Q: What does ML-DFT (r2SCAN) give for Ba2(PO4)Cl [Ama2]?
A: The electron effective mass along the c axis is 0.55 m_0.

Task: estimate the ML-DFT (r2SCAN) result for tetragonal HgPd$_{7}$Te$_{2}$ [I4/mmm, tetragonal].
Answer: Im ε$_{inter}$ at ħω = 3 eV 10.0

Q: What does ML-DFT (r2SCAN) give for trigonal lithium orthogermanate [P$\bar{3}$, trigonal]?
A: The constant-volume specific heat capacity at 298 K is 0.99 J/(g K).

Task: estimate the ML-r2SCAN+U result for trigonal Ca$_{24}$Co$_{5}$I$_{6}$O$_{38}$TiW$_{2}$ [P$\bar{3}$, trigonal].
Answer: hole density-of-states effective mass 6.5 m_0

Q: What does ML-DFT (r2SCAN) give for tetragonal F$_{16}$K$_{6}$O$_{33}$Sr$_{9}$Ta$_{2}$Ti$_{12}$ [I4/mmm, tetragonal]?
A: The vibrational free energy at 50 K is 58.2 meV atom⁻¹.

Q: What does ML-DFT (r2SCAN) give for monoclinic La$_{8}$LiTi$_{4}$ [C2/m, monoclinic]?
A: The mean imaginary part of the interband dielectric function from 800 to 2500 nm is 57.9.

Q: What does ML-DFT (r2SCAN) give for tetragonal Ba$_{4}$Pd [I4/mmm, tetragonal]?
A: The width of the hyperbolic region is 0.000 eV.

Q: What does ML-DFT (r2SCAN) give for rhombohedral Ag$_{17}$O$_{16}$ [R3m, rhombohedral]?
A: The average volume per atom is 14.4 Å³ per atom.

Q: What does ML-r2SCAN+rVV10 give for a neutral chlorine monovacancy in monoclinic thallium tetrachloroaurate [C2/c, monoclinic]?
A: The total magnetic moment difference (cell with one vacancy minus perfect cell) is 0.992 Bohr magnetons.

Task: estimate the ML-DFT (r2SCAN) result for rhombohedral Ca$_{4}$GeIn$_{2}$N$_{6}$ [R3, rhombohedral].
Answer: conduction-band polaron binding energy 51 meV

Task: estimate the ML-DFT (r2SCAN) result for Ca15Fe2ReAg9 [I41/amd].
Answer: ε′(633 nm) -9.1

Q: What does ML-r2SCAN+rVV10 with HSE06 band edges give for I41/amd ScVO4(101) on Pn-3m SiC2N4(100)?
A: The conduction band offset E$_{c}$(ScVO$_{4}$) − E$_{c}$(SiC$_{2}$N$_{4}$) is -2.38 eV.